ML-r2SCAN predicts that Y/Ir site exchange in Y4Ir2C5 in R-3m (charge: 0) has a total energy change on exchanging the positions of two nearby atoms of 4.15 eV. ML-HSE06 + SOC predicts that the Al0.125Ga0.875N/Mg0.125Cd0.1875Zn0.6875O interface, strained to ZnO (0001) (remark: this method failed a lab check) has an E_c(second layer) - E_c(first layer) of -0.73 eV. ML-r²SCAN+rVV10 predicts that a Ga2SrSi2As2(0001) slab in R-3m (from the bulk band edges) has a valence band maximum below the vacuum level of 4.19 eV. ML-r²SCAN+rVV10 gives amorphous Si0.6Al0.26La0.1Ti0.04O1.82 (remark: a learned potential made the glass) a formation energy per atom (E_form) of -3.11 eV per atom. ML-r²SCAN+rVV10 with HSE06 band edges gives MgCu2-type YPt2(110) on a B3 AlSb(100) substrate (remark: this method failed a lab check) an n-type Schottky barrier of 1.01 eV. ML-r2SCAN predicts that the (100) surface of BaZn2Ga2 in P21/c has a specific surface energy of 0.77 J/m^2. ML-r2SCAN predicts that the (100) surface of Rh5Ge3 in Pbam has a workfunction of 4.51 eV. ML-r²SCAN with HSE06 band edges gives As on In's site in InTaO4 in Pnc2 (remark: further charges may be stable) a (+/0) donor level above the valence band of 2.95 eV. ML-r2SCAN predicts that Sn2HfSeS3 in Pnma has a heat of formation of -1.01 eV per atom. ML-r²SCAN+rVV10 gives the (10-10) surface of InP in P63mc a valence band maximum below the vacuum level of 5.38 eV. ML-r2SCAN predicts that a MoZrGe(210) slab in Pnma has a workfunction of 4.32 eV. ML-HSE06 gives a barium atom occupying an oxygen lattice site in Li3PO4 (lithium phosphate) in Pmn2_1 (remark: further charges may be stable) a (+/0) donor level above the valence band of 5.07 eV. ML-HSE06 + SOC predicts that the GaP0.5Sb0.5/Al0.3125Ga0.6875As0.625P0.375 interface, strained to GaAs (001) (remark: this method failed a lab check) has an E_c(second layer) - E_c(first layer) of -0.08 eV. ML-r²SCAN+rVV10 gives amorphous Al54Ca24Si22 oxide (remark: a learned potential made the glass) a mass density ρ_m of 2.84 g/cm3. ML-r2SCAN predicts that Pt2MoGe3 in Pmc2_1 has a predicted VBM–CBM gap of 0.00 eV. ML-r²SCAN+rVV10 with HSE06 band edges gives monoclinic Ag2SiS3(001) with a trigonal TiS2(0001) overlayer an E_v(film) - E_v(substrate) of 0.25 eV.